Surrogate-model predictions

At the ML-predicted HSE06 level, the Sr_La-Ni_i pair in hexagonal La2O3 (remark: shallow levels aren't counted) shows a -2/-3 transition level relative to the CBM (downward) of 0.12 eV.
At the ML-HSE06 level, the first-neighbour pair formed by a single Cd atom replacing Hf and one Se atom in place of a host O atom in HfZrO4 (space group Pc) (an ordered alloy) (remark: shallow levels aren't counted) shows an energy of the -2/-4 transition below the conduction band bottom of 0.08 eV.